Surrogate-model predictions

| Compound | Space group | System | Theory | Remark | Result |
|---|---|---|---|---|---|
| SiC | F-43m | Li migration by the vacancy mechanism, 3C, on Si's site, paired with a vacancy of Si, charge +1 | ML-HSE06 | - | migration barrier 4.89 eV |
| HfO2 (hafnia) | Pca21, orthorhombic | Si-Sc pair (Si_Hf–Sc_Hf) | ML-HSE06 | - | binding energy (positive if they attract) (between neutral defects) 0.62 eV |
| wurtzite beryllium oxide | P63mc, hexagonal | vacancy-Br pair (V_Be–Br_O) | ML-HSE06 | - | binding energy (positive if they attract) (between neutral defects) 9.9 eV |
| corundum (aluminum oxide) | - | Mn-Cr pair (Mn_i–Cr_i) | estimated HSE06 | - | binding energy (positive if they attract) (Cr_i(0) + Mn_i(-1) → Cr_i–Mn_i(-1)) 1.22 eV |
| quartz (silica) | P3221, trigonal | C-vacancy pair (C_i–V_O) | estimated HSE06 | shallow levels aren't counted | transition level above valence band (+2/+1) 2.38 eV |
| diamond cubic Si | Fd-3m | interstitial C next to interstitial Ni | surrogate HSE06 | shallow levels aren't counted | transition level above valence band (0/-1) 0.98 eV |
| β-gallium(III) oxide | C2/m, monoclinic | Sc-Ag pair (Sc_Ga–Ag_Ga) | estimated HSE06 | - | binding energy (positive if they attract) (Ag_Ga(+1) + Sc_Ga(0) + h⁺ → Ag_Ga–Sc_Ga(+2)) -0.04 eV |
| 2H-MoS2 | P63/mmc | interstitial Cu next to interstitial F | ML-HSE06 | - | binding energy (positive if they attract) (Fermi level at the valence band's top) 0.61 eV |
| zircon-type hafnium silicate | - | vacancy-Sb pair (V_O–Sb_Hf) | ML-predicted HSE06 | shallow levels aren't counted | transition level above valence band (+1/-1) 4.51 eV |
| monoclinic ZrO2 | P21/c | Ta on Zr's site next to Ti on Zr's site | estimated HSE06 | shallow levels aren't counted | transition level below conduction band (+1/0) 1.7 eV |
| GaN (gallium nitride) | - | Ti diffusing interstitially, neutral | ML-estimated r2SCAN | - | migration barrier 1.8 eV |
| HfZrO4 | Pc | Al on Zr's site next to Li on Hf's site, an ordered alloy | ML-predicted HSE06 | - | binding energy (positive if they attract) (Al_Zr(-1) + Li_Hf(0) → Al_Zr–Li_Hf(-1)) 0.98 eV |
| GaAs (gallium arsenide) | - | Cr-In pair (Cr_i–In_Ga) | estimated HSE06 | - | binding energy (positive if they attract) (In_Ga(0) + Cr_i(+1) → In_Ga–Cr_i(+1)) 0.08 eV |
| cubic indium(III) oxide | - | Be-B pair (Be_i–B_In) | ML-HSE06 | - | binding energy (positive if they attract) (between neutral defects) 1.11 eV |